# A fitted model's guesses for possibly hypothetical materials (not calculations)

Compound  Theory  Remark  Elastic modulus (E) [GPa]
Hf0.84Zr0.1Si0.06O2 glass  ML-r2SCAN+rVV10  a learned potential made the glass  145
H20In57Nb23 glass (mass density 2.102 g cm⁻³)  ML-r2SCAN+rVV10  a learned potential made the glass  71
amorphous C31H32Te25N12 at 3.254 g/cm³  ML-r2SCAN+rVV10  a learned potential made the glass  212
SiO2-La2O3-MgO glass (29 mol% La2O3 and 10.3 mol% MgO, balance SiO2)  ML-r2SCAN+rVV10  a learned potential made the glass  79
non-crystalline Si$_{0.87}$Ti$_{0.13}$O$_{x}$  ML-r2SCAN+rVV10  a learned potential made the glass  63
SrO-SiO2-SnO2 glass (33 mol% SiO2 and 21 mol% SnO2, balance SrO)  ML-r2SCAN+rVV10  a learned potential made the glass  68
amorphous C84Ba8Mg8 oxynitride with 31% N  ML-r2SCAN+rVV10  a learned potential made the glass  56
amorphous Zr31Ga32N20C17 at 2.394 g/cm³  ML-r2SCAN+rVV10  a learned potential made the glass  149
amorphous Si47Se24Te29  ML-r2SCAN+rVV10  a learned potential made the glass  26.3
HfO2-SrO glass (33 mol% SrO, balance HfO2)  ML-r2SCAN+rVV10  a learned potential made the glass  103
amorphous Si77La14Ca9 oxide  ML-r2SCAN+rVV10  a learned potential made the glass  66
amorphous In53Ga32Zn15 oxide  ML-r2SCAN+rVV10  a learned potential made the glass  107